Output of a DFT surrogate for known or invented materials (not simulated directly).

Task: estimate the ML-r2SCAN+rVV10 result for a (10-12)-oriented SnSb4Te4 surface in P-3m1, trigonal.
Answer: work function 4.36 eV

Q: What does ML-DFT-r2SCAN give for a (40-1)-oriented V3Mo2W3C7 surface in C2/m, monoclinic?
A: The work function is 4.19 eV.

Q: What does ML-DFT-r2SCAN give for a (20-1)-oriented AgRh surface in P2/m, monoclinic?
A: The work function is 4.56 eV.

Q: What does ML-DFT-r2SCAN give for a (210)-oriented ZrNb5In2 surface in P-4m2, tetragonal?
A: The work function is 3.97 eV.